Predictions of a model fitted to DFT (not calculations)

When a CuAl₂(110)/NbIr(101) stack is calculated with ML-r2SCAN+rVV10, the ΔΦ (film relative to the substrate) is 0.06 eV.
When Pt₃RhTe₈ (P2/m, no. 10) is calculated with ML-r2SCAN+rVV10, the total magnetic moment per atom is 0.000 μB/atom.
We ran ML-r2SCAN+rVV10 on Pm-3m ScPt3(111) on Fm-3m PbF2(111) and found that its shortest interatomic distance across the interface is 2.03 Å.
We ran ML-r2SCAN on Cr₃AlTe₆ (P3̄1m, no. 162) and found that its mass density is 5.96 g/cm³.